Machine-learning estimates, not calculations

compound	case	theory	complex binding energy for (B_Hf-Lu_Hf) (q = -2) formed from B_Hf (q = -1) + Lu_Hf (q = -1) (> 0 is attractive) [eV]
baddeleyite-type hafnium oxide	Lu–B defect pair (Lu_Hf–B_Hf)	ML-estimated HSE	0.16